Machine-learning estimates, not calculations

Crystal	Theory	Remark	Result
hexagonal Ru(0001) on orthorhombic PbO(100)	ML-predicted r2SCAN+rVV10	this method failed a lab check: work of separation	interface separation energy 1.25 J/m²
cubic PtAl(110) on cubic CuI(110)	ML-predicted r2SCAN+rVV10	this method failed a lab check: work of separation	interface separation energy 1.01 J/m²
hexagonal NbSe<sub>2</sub>(0001) on C15 YNi<sub>2</sub>(111)	ML-predicted r2SCAN+rVV10	-	interface separation energy 2.63 J/m²
cubic YIr<sub>2</sub>(111) on hexagonal ScB<sub>2</sub>(0001)	ML-predicted r2SCAN+rVV10	-	interface separation energy 5.67 J/m²
hexagonal Ti(0001) on orthorhombic BaH<sub>2</sub>(100)	ML-predicted r2SCAN+rVV10	this method failed a lab check: work of separation	interface separation energy 1.87 J/m²
orthorhombic FeAl<sub>6</sub>(100) on C15 NdMg<sub>2</sub>(110)	ML-predicted r2SCAN+rVV10	-	interface separation energy 2.41 J/m²
tetragonal Hf<sub>2</sub>Si(001) on hexagonal Zn(0001)	ML-predicted r2SCAN+rVV10	-	interface separation energy 3.16 J/m²
tetragonal MgF<sub>2</sub>(101) on orthorhombic perovskite NaMgF<sub>3</sub>(001)	ML-predicted r2SCAN+rVV10	-	interface separation energy 0.73 J/m²
P6/mmm YCu5(0001) on P4/nmm ZrSiSe(001)	ML-predicted r2SCAN+rVV10	-	interface separation energy 1.52 J/m²
hexagonal Hf(10-10) on cubic Co<sub>2</sub>MnSi(111)	ML-predicted r2SCAN+rVV10	-	interface separation energy 4.6 J/m²
cubic CoSi<sub>2</sub>(111) on hexagonal Sr<sub>3</sub>GaN<sub>3</sub>(0001)	ML-predicted r2SCAN+rVV10	this method failed a lab check: work of separation	interface separation energy 2.02 J/m²
Cmcm ZrGe2(010) on Fm-3m HoN(100)	ML-predicted r2SCAN+rVV10	this method failed a lab check: work of separation	interface separation energy 1.81 J/m²
Bi(0001)/TaN-terminated Ta<sub>2</sub>N(10−11)	ML-predicted r2SCAN+rVV10	this method has passed no lab check, and failed one on pairs that react	work of interfacial separation per unit area 1.32 J/m²
rock-salt TbAs(100) on fcc Cu(111)	ML-predicted r2SCAN+rVV10	-	interface separation energy 1.85 J/m²
cubic LaS(100) on tetragonal V<sub>5</sub>Si<sub>3</sub>(100)	ML-predicted r2SCAN+rVV10	-	interface separation energy 2.2 J/m²
Pm-3m ScPt3(111) on Fm-3m PaAs(100)	ML-predicted r2SCAN+rVV10	-	interface separation energy 3.2 J/m²
hexagonal Co(0001) on hexagonal Pd<sub>2</sub>Si(0001)	ML-predicted r2SCAN+rVV10	-	interface separation energy 3.6 J/m²
Be(0001)/C-terminated Ti<sub>3</sub>AlC(001)	ML-predicted r2SCAN+rVV10	this method has passed no lab check, and failed one on pairs that react	work of interfacial separation per unit area 2.99 J/m²
P213 PdGa(100) on Pna21 BiInO3(010)	ML-predicted r2SCAN+rVV10	this method failed a lab check: work of separation	interface separation energy 1.22 J/m²
C40 NbGe<sub>2</sub>(10-10) on Cu3Au-type PaIr<sub>3</sub>(100)	ML-predicted r2SCAN+rVV10	-	interface separation energy 4.26 J/m²
Be(0001)/LaAlO<sub>3</sub>(11−20)	ML-predicted r2SCAN+rVV10	this method failed a lab check: a work of adhesion's change between two substrates	work of interfacial separation per unit area 1.26 J/m²
hexagonal VB<sub>2</sub>(10-11) on rhombohedral RbTmS<sub>2</sub>(0001)	ML-predicted r2SCAN+rVV10	this method failed a lab check: work of separation	interface separation energy 0.39 J/m²
cubic V<sub>3</sub>Si(100) on monoclinic Ba<sub>3</sub>P<sub>14</sub>(010)	ML-predicted r2SCAN+rVV10	this method failed a lab check: work of separation	interface separation energy 2.3 J/m²
Pnma Ca3SiO(100) on Imma Ca3GeO(121)	ML-predicted r2SCAN+rVV10	-	interface separation energy 1.99 J/m²
hexagonal Al<sub>5</sub>C<sub>3</sub>N(0001) on rock-salt LiF(100)	ML-predicted r2SCAN+rVV10	-	interface separation energy 0.59 J/m²
cubic Fe(100) on orthorhombic V<sub>3</sub>B<sub>4</sub>(110)	ML-predicted r2SCAN+rVV10	-	interface separation energy 4.18 J/m²
cubic CaS(100) on rhombohedral NaLuS<sub>2</sub>(10-14)	ML-predicted r2SCAN+rVV10	-	interface separation energy 1.22 J/m²
cubic Mo<sub>3</sub>Ga(111) on orthorhombic Zr<sub>2</sub>Se(010)	ML-predicted r2SCAN+rVV10	-	interface separation energy 3.81 J/m²
Pbam Bi2Al4O9(010) on Pnma CaSnO3(001)	ML-predicted r2SCAN+rVV10	-	interface separation energy 0.61 J/m²
tetragonal MnIr(110) on orthorhombic BaPd(111)	ML-predicted r2SCAN+rVV10	-	interface separation energy 2.41 J/m²
cubic Tl2PtCl6(100) covered by rhombohedral HgIn(01-12)	ML-predicted r2SCAN+rVV10	this method failed a lab check: work of separation	interface separation energy 0.4 J/m²
Cmcm YSi(010) on I41/amd HfSiO4(100)	ML-predicted r2SCAN+rVV10	this method failed a lab check: work of separation	interface separation energy 1.02 J/m²